Estimates, from a fitted model

Table. ML-estimated bandgap [eV].
KAlSe2 is 3.54
silver tetrabromomercurate(II) is 2.62
Si0.03Ge0.97Se is 1.21
Cs8RbGa3P6 is 1.49
RbEuF3 is 3.03
Yb2Te3 is 0.86
InO2 is 3.11
Cu0.75Ag0.138Au0.062InTe2 is 0.94
EuNi3Ba4O12 is 1.11
SrSn0.82Al0.18O3 is 4.30
Gd3BTeO9 is 4.36
MgLaAsWO4 is 1.10
Sb1.9Cd4Bi0.1I3 is 1.81
Hg0.06Cd0.94ZnTe2 is 1.67
K2BaI4 is 5.10
Al0.96Ga0.04S is 2.75